Machine-learning estimates, not calculations

Crystal	Space group	Case	Functional	Migration barrier [eV]
ZrO2	P21/c	Ni migration by the interstitial mechanism, monoclinic, charge +3	ML-estimated r2SCAN meta-GGA	3.15
CdTe	F-43m	N migration by the interstitial mechanism, zinc-blende, charge 0	ML-estimated r2SCAN meta-GGA	0.82
GaP	F-43m	Ta migration by the interstitial mechanism, zinc-blende, charge +3	estimated r2SCAN meta-GGA	1.61
SiC	F-43m	N migration by the vacancy mechanism, 3C, on Si's site, paired with a vacancy of Si, charge -1	ML-predicted r2SCAN meta-GGA	5.74
zinc-blende ZnSe	-	As hopping between interstitial positions, q=+3	ML-estimated r2SCAN meta-GGA	1.03
anatase titanium dioxide	-	Zn–vacancy pair moving on the Ti sublattice, q=-6	ML-estimated r2SCAN meta-GGA	2.06
fluorite-type calcium fluoride	-	Cl–vacancy pair moving on the F sublattice, q=+1	ML-predicted r2SCAN meta-GGA	1.53
orthorhombic yttrium fluoride	-	Ge hopping between interstitial positions, q=0	ML-estimated r2SCAN meta-GGA	0.72
zinc-blende aluminum arsenide	-	Mo hopping between interstitial positions, q=0	surrogate r2SCAN meta-GGA	1.49
Nb	Im-3m	O migration by the vacancy mechanism, bcc, on Nb's site, paired with a vacancy of Nb	ML-r2SCAN meta-GGA	1.01
β-gallium oxide	-	B hopping between interstitial positions, q=+1	surrogate r2SCAN meta-GGA	1.22